Crystal; Functional; Remark; Ideal work of separation [J/m2]
hexagonal C(0001)/tetragonal PbClF(001) junction; ML-r²SCAN+rVV10; this method failed a lab check; 0.27
tetragonal Sn(101)/orthorhombic Si2N2O(110) junction; ML-r²SCAN+rVV10; this method failed a lab check; 1.16
fcc Cu(111)/tetragonal AgAlS2(110) junction; ML-r²SCAN+rVV10; this method failed a lab check; 1.37
tetragonal MoSi2(001)/orthorhombic Sr2Sn(100) junction; ML-r²SCAN+rVV10; this method failed a lab check; 1.38
rhombohedral KLuS2(0001)/SiC(110) (F-43m) junction; ML-r²SCAN+rVV10; this method failed a lab check; 0.40
hexagonal Nb4AlC3(0001)/tetragonal AuI(001) junction; ML-r²SCAN+rVV10; this method failed a lab check; 1.52
orthorhombic NiGe(001)/rhombohedral La2GeI2(0001) junction; ML-r²SCAN+rVV10; this method failed a lab check; 0.35
tetragonal ZnF2(100)/α-BaCu2Se2(001) junction; ML-r²SCAN+rVV10; this method failed a lab check; 0.89